Neural-network predictions for possibly hypothetical materials.

[ML-r2SCAN] Hf2Pd/GaN (000-1): interfacial energy = -0.61 J m-2
[ML-HSE06] Sr2InReN4 [P-1]: predicted E_gap = 2.18 eV
[ML-RPBE] Y3ScTe2 (010) surface [Immm]: RPBE ΔE_ads(*C) = 1.13 eV
[ML-r2SCAN+U+rVV10] ThTe2 [P-3m1]: bulk modulus K = 22.2 GPa
[ML-r2SCAN+rVV10] a-Al0.56Ga0.28Hf0.16O1.58 (remark: a learned potential made the glass): ΔE_form = -2.97 eV atom⁻¹
[ML-r2SCAN] CoAu8 (110) surface [I4/mmm]: WF = 5.09 eV
[ML-HSE06 with spin–orbit coupling] Al0.3125Ga0.6875As0.9375P0.0625/AlAs on GaAs(001) (remark: this method failed a lab check): conduction band lineup (AlAs measured from Al0.3125Ga0.6875As0.9375P0.0625) = -0.19 eV
[ML-r2SCAN] BAs6H13C12N2 [P-1]: electronic contribution to the dielectric constant from r2SCAN = 3.93
[ML-r2SCAN] Ga4V2O9 [P-3c1]: formation energy from the elements = -2.22 eV atom⁻¹
[ML-r2SCAN+U] MgVIn6O12 [Cccm] (remark: without LO-TO splitting): ω_max(Γ) = 711 1/cm
[ML-r2SCAN+rVV10 with HSE06 band edges] InSe (0001) (R3m) on a LaAlO3 (110) (Pm-3m) substrate: valence band lineup (InSe measured from LaAlO3) = 1.67 eV
[ML-PBEsol] Ni2HfSi [Fm-3m]: predicted E_gap = 0.00 eV
[ML-r2SCAN+rVV10] a-Y0.85Mg0.09Sn0.06O1.48 (remark: a learned potential made the glass): elastic modulus (E) = 114 GPa
[ML-r2SCAN with HSE06 band edges] Mg3BN3 [P4/mmm], Li on Mg's site (remark: further charges may be stable): (0/-) thermodynamic transition level above the valence band edge = 0.43 eV
[ML-HSE06, on the structure from r2SCAN+rVV10] Ag2CdSiS4 [I-42m]: ε∞ (HSE06) = 5.47
[ML-HSE06] Ca2WF8 [P21/m]: high-frequency dielectric constant = 2.39
[ML-r2SCAN+rVV10] amorphous scandium tantalum oxynitride (Ta/(Sc+Ta) = 0.47, N/(N+O) = 0.11) (remark: a learned potential made the glass): density = 6.40 g/cc
[ML-HSE06] Y2NiO4 (10-10) surface [P32], from the bulk band edges: E_vac − E_VBM = 5.46 eV
[ML-r2SCAN] YSi3 [Pm-3m]: predicted E_gap = 0.00 eV
[ML-r2SCAN+rVV10 with HSE06 band edges] CuZn(110) on NaCl(110) (rock salt structure): barrier height ΦBn = 2.98 eV
[ML-r2SCAN] crystalline Ti3AlN4 on amorphous ZrO2 (remark: a learned potential made the glass): rigid work of separation = 2.24 J m-2
[ML-r2SCAN] ZrNiAg [P4/nmm]: shear modulus G = 51 GPa
[ML-r2SCAN with HSE06 band edges] Cu2CdSnS4 [I-42m], Cd-site Li (remark: further charges may be stable): (0/-) thermodynamic transition level above the valence band edge = 0.04 eV
[ML-r2SCAN] Ca3Hf8Ga6Pd2Rh9 [C2/m]: predicted E_gap = 0.00 eV
[ML-r2SCAN] Ba2Ca7Sc10Ga12 [R3]: predicted E_gap = 0.00 eV
[ML-HSE06] Zn2BaO3 (100) surface [Imm2], from the bulk band edges: E_vac − E_VBM = 5.38 eV
[ML-r2SCAN+rVV10] monolayer α-In2Se3 (tetrahedral In down) on Td-MoTe2: unrelaxed W_sep = 0.24 J m-2
[ML-r2SCAN] Y2Cu3AlGe4 [P-4m2]: shear modulus G = 44.7 GPa
[ML-r2SCAN on a learned potential's paths] Mg2ZnTe3 [Fdd2], interstitial Mg (Mg_i) diffusion, ion charge: 2, path: the easiest: activation barrier for hopping = 0.52 eV
[ML-r2SCAN+rVV10 with HSE06 band edges] SrGa2Te4 (010) (Cccm) with a Zr (0001) (P63/mmc) overlayer (remark: this method failed a lab check): barrier height ΦBn = -0.21 eV
[ML-PBEsol] Co5Ga2As (010) surface [Imm2]: E_surf = 1.60 J m-2
[ML-r2SCAN with HSE06's shift] amorphous Sb31Ge12S35Te22 (remark: a learned potential made the glass; this method failed a lab check): predicted optical band gap (Tauc) = 0.99 eV